Estimates only: a machine-learned model predicted what each named method would give, and no value below is a calculation or measurement. Some random noise has been added.

Estimated relaxed work of separation (impurity left on the energetically preferred surface) for the NiAl (110)/rhenium diboride-type ReB₂ (101̄0) interface with F impurities at 8.1e14 cm⁻² (remark: not checked against measurements) (ML-r2SCAN): about 0.5 J/m^2.
For an extra Al atom between lattice sites at the boundary between Ge (100) and a film of La₅Si₃ (remark: an idealized interface), we find the ML-r2SCAN segregation energy (negative when the best interface site is more stable than a site inside the semiconductor) to be -3.5 eV.
We consider the Nb-H pair (Nb_Si–H_i) in Si, for which the ML-HSE06 binding energy (positive if they attract) (between neutral defects) is 1.8 eV.
For reference, the ML-HSE06 binding energy (positive if they attract) (between neutral defects) for Br on O's site next to Ca on Ti's site in tetragonal SrTiO3 (I4/mcm) is 3.5 eV.
